These calculated values have been blurred a little, so none is exact.

When $\mathrm{V_{Ta}}$-mediated $\mathrm{Ti_{Ta}}$ diffusion in Ta (No. 229, bcc) is treated with approximate r2SCAN, the vacancy formation energy is 2.88 eV.
The approximate HSE06 data give the binding energy (positive if they attract) (v_Zr(-2) + H_i(+1) → v_Zr–H_i(-1)) for the ($\mathrm{V_{Zr}}$–$\mathrm{H_{i}}$) defect complex in zircon-type O$_4$SiZr as about 2.7 eV.
The approximate r2SCAN+rVV10 with HSE06 band edges electron barrier from the lower sheet into the upper for BN on SnS is about 1.4 eV.
At the approximate r2SCAN level, the energy relative to the main interface site (in place of In, in the fourth atomic layer of In0.5Ga0.5P) for an interfacial Be impurity occupying the Al, Ga or In site in the In$_{0.5}$Al$_{0.5}$P-on-In$_{0.5}$Ga$_{0.5}$P(001) heterostructure (impurity sheet density 1.55×10¹⁴ cm⁻²) is 0.1 eV.
Note that the approximate r2SCAN segregation energy (from the interior of In0.5Al0.5As) for C in place of As or P at the interface of In0.5Al0.5As on InP(001) (1.43×10¹⁴ per cm²) is about 0.14 eV.
Applied to the ($\mathrm{Hf_{Ge}}$–$\mathrm{Y_{Ge}}$) defect complex in hexagonal GeO$_2$ (remark: Hf_Ge–Y_Ge(0) is lower with its parts further apart; the host may rearrange around Hf_Ge–Y_Ge(+1); a lower state of Hf_Ge–Y_Ge(+1) may be missing), approximate HSE06 gives the transition level below conduction band (+1/0) as 4.56 eV.
Approximate r2SCAN | Co with Ru in solid solution (400 K) | free energy of segregation to grain boundaries | about -0.54 eV
Checked the approximate HSE06 binding energy (positive if they attract) (between neutral defects) for the ($\mathrm{Hf_{Zr}}$–$\mathrm{Si_{Zr}}$) defect complex in monoclinic O$_2$Zr and got about -0.40 eV.
Density functional theory with approximate r2SCAN puts the segregation energy (from the interior of Si) for O as an interstitial at the interface of Si0.75Ge0.25 on Si(110) (0.6×10¹⁴ per cm²) (remark: the alloy is an ordered stand-in) at -0.1 eV.
Next is Sb incorporated on the As sublattice at the Al$_{0.5}$Ga$_{0.5}$As-on-GaAs(001) interface (impurity sheet density 0.78×10¹⁴ cm⁻²), where approximate r2SCAN puts the segregation energy (from the interior of Al0.5Ga0.5As) at -0.2 eV.
Modelling La on Hf's site next to P on Si's site in HfSiO4 (I41/amd) with approximate HSE06, one finds that the binding energy (positive if they attract) (between neutral defects) is 7.1 eV.
For a ScCo/β-Ga$_2$O$_3$(001) Schottky contact (remark: this method failed its lab check), the electron barrier expected from approximate r2SCAN with HSE06 band edges is about -0.1 eV.
Question: For $\mathrm{V_{Rh}}$-mediated $\mathrm{Si_{Rh}}$ diffusion in Rh, what is the solute-vacancy binding energy (positive if they attract) in approximate r2SCAN? Answer: about 0.2 eV.
In this work, the segregation energy per defect for the Ru (20$\bar{2}$1) grain boundary with substitutional O at the tight site at the approximate r2SCAN level is -0.59 eV.
The segregation energy at the deepest site that approximate r2SCAN assigns to Ni with Y in solid solution (550 K) is about -1.72 eV.
System: the ($\mathrm{Ca_{Ga}}$–$\mathrm{Fe_{Ga}}$) defect complex in beta-Ga$_2$O$_3$; functional: approximate HSE06; transition level below conduction band (+1/0): about 3.47 eV.
